# Machine-learning estimates

ML-DFT (r2SCAN) run on (111) LiPtCu6 surface (Fm-3m, no. 225) finished: ΔE_S* (r2SCAN) = -1.69 eV
ML-DFT (r2SCAN) run on La5Zn (Cmmm), neutral Zn vacancy, Zn-rich finished: defect formation enthalpy ΔHf = 1.12 eV
ML-r2SCAN+rVV10 with HSE06 band edges run on B-type pentoxide-type Ta2O5(111)/Co(0001) interface finished: Schottky barrier Φn = 1.12 eV
ML-DFT (r2SCAN) run on Pt (Pm-3n, no. 223), dilute Sr solute finished: solution energy E_sol (elemental solute reference) = -0.55 eV